Crystal; Space group; Functional; Formation energy [eV atom⁻¹]
RuIrP; Pnma; ML-r²SCAN; -0.41
Ni27GaSi26; Pm-3m; ML-r²SCAN; -0.23
Tb4SiBr6; Pbam; ML-r2SCAN+rVV10; -1.79
K6Na3Ti2Mn3O16; P2_12_12; ML-r2SCAN+rVV10; -2.21
Cd2Ga3P3Se2; Pmm2; ML-r2SCAN+rVV10; -0.54
CaSn2Cl6; P2_1/c; ML-HSE06+D3; -1.65
Lu4Co13C4; Cmmm; ML-r²SCAN; -0.16
PdSbTe4; P2/m; ML-r²SCAN; -0.17
ZnF; Cmcm; ML-r²SCAN; -1.85
Pu5Ge6; Cmcm; ML-r2SCAN+rVV10; -0.69
MgLaCuGa; F-43m; ML-r²SCAN; -0.30
ZnCu5Au6; P4/mmm; ML-r²SCAN; -0.08